Surrogate-model predictions

Q: What does ML-estimated HSE06 give for a nearest-neighbor pair of a silicon atom occupying an oxygen site and molybdenum substituting for hafnium in HfO2 (Pca21)?
A: The pair binding energy (Mo_Hf(+2) + Si_O(+4) → Mo_Hf–Si_O(+6)) is -0.18 eV.

Task: estimate the surrogate HSE06 result for Ti on Ga's site next to a vacancy of O in crystalline InGaZnO4, with Ga and Zn ordered in rows.
Answer: energy released by the reaction Ti_Ga(+1) + v_O(+2) → Ti_Ga–v_O(+3) -0.72 eV

Q: What does ML-estimated HSE06 give for the S_N-F_i pair in wurtzite GaN?
A: The association energy for S_N(+1) + F_i(-1) → S_N–F_i(0) is 0.67 eV.

Task: estimate the surrogate HSE06 result for C on Al's site next to interstitial Cl in α-Al2O3.
Answer: binding energy (positive if they attract) (between neutral defects) 3.79 eV

Q: What does estimated HSE06 give for an interstitial Na atom directly beside the Zn vacancy in zinc-blende ZnTe?
A: The binding energy for v_Zn(0) + Na_i(+1) → v_Zn–Na_i(+1) is 0.35 eV.

Q: What does estimated HSE06 give for a complex of Ga in place of one La atom and interstitial Be in hexagonal La2O3 (P-3m1)?
A: The binding energy when E_F lies at the conduction band's bottom is 0.69 eV.

Q: What does ML-estimated HSE06 give for a complex of fluorine replacing an oxygen atom and lithium on the silicon site in Si2N2O (Cmc21)?
A: The pair binding energy (F_O(+1) + Li_Si(-2) → F_O–Li_Si(-1)) is 3.29 eV.

Q: What does ML-estimated HSE06 give for the nearest-neighbour pair of a single P atom replacing O and a single Sr atom replacing Zn in B4 ZnO?
A: The binding energy associated with P_O(+3) + Sr_Zn(0) + 2 h⁺ → P_O–Sr_Zn(+5) is 1.47 eV.

Task: estimate the ML-HSE06 result for Sb on La's site next to Sr on La's site in rhombohedral perovskite LaAlO3.
Answer: charge-conserving binding energy for Sb_La(-2) + Sr_La(-1) → Sb_La–Sr_La(-3) -0.17 eV

Task: estimate the ML-estimated HSE06 result for a single Lu atom replacing Ga paired with the Se_As substitutional defect at nearest-neighbour distance in zinc-blende GaAs.
Answer: binding energy (positive if they attract) (Lu_Ga(0) + Se_As(+1) → Lu_Ga–Se_As(+1)) 0.18 eV

Task: estimate the ML-HSE06 result for the Li_W-Mo_W pair in bulk 2H-WSe2.
Answer: stabilization energy of the pair in Li_W(-4) + Mo_W(0) → Li_W–Mo_W(-4) -0.13 eV

Q: What does ML-HSE06 give for fluorine replacing an oxygen atom next to a Na_i interstitial in α-quartz SiO2?
A: The neutral-state association energy is 4.2 eV.